Calculated results with some random noise added

Within approximate HSE06, the Mg(Hf)–F(O) pair in ordered Hf0.5Zr0.5O2 (space group Pc, #7) (chemically ordered alloy) (remark: the host may rearrange around F_O–Mg_Hf(+1)) is found to have a charge-state transition level (+/−) referenced to the VBM of 1.18 eV.
Within approximate HSE06, the N(i)–C(Si) pair in 4H-SiC (remark: C_Si–N_i(+1) can rearrange into a lower defect; the host may rearrange around C_Si–N_i(+1); C_Si–N_i(0) can rearrange into a lower defect; C_Si–N_i can rearrange into a lower defect) is found to have a charge-state transition level (+/0) referenced to the VBM of 1.53 eV.
The V(C)–S(C) pair in C (space group Fd-3m, #227) was studied in approximate HSE06, where its acceptor ionization energy (0/−) equals 3.79 eV.
The S(O)–C(O) pair in monoclinic HfO2 was studied in approximate HSE06 (remark: a level of C_O–S_O may be missing), where its charge-state transition level (2+/+) referenced to the VBM equals 2.23 eV.
Within approximate HSE06, the H(i)–Al(Ga) pair in α-GaN is found to have a charge-state transition level (+/−) referenced to the VBM of 2.79 eV.